Neural-network predictions for materials that may not exist (not first-principles results):

Calculations on a-In$_2$O$_3$-WO$_3$-ZnO-SnO$_2$ (molar ratio 28.2:29.5:21.8:20.5) with ML-r²SCAN (remark: a learned potential made the glass) yield an ε$_s$ of 15.6.
With ML-r2SCAN+rVV10, we obtain for WS (space group C2/m) a formation enthalpy of -0.43 eV atom⁻¹.
With ML-r²SCAN, we obtain for triclinic C$_{10}$H$_{22}$N$_4$O$_8$ (space group No. 1) an ε$_{inf}$ of 2.49.
With ML-HSE06 + spin-orbit coupling, we obtain for In$_{0.25}$Al$_{0.1875}$Ga$_{0.5625}$As/In$_{0.5}$Al$_{0.5}$As$_{0.875}$P$_{0.125}$ grown on InAs(001) (remark: this method failed a lab check) a valence band lineup (In$_{0.25}$Al$_{0.1875}$Ga$_{0.5625}$As measured from In$_{0.5}$Al$_{0.5}$As$_{0.875}$P$_{0.125}$) of 0.29 eV.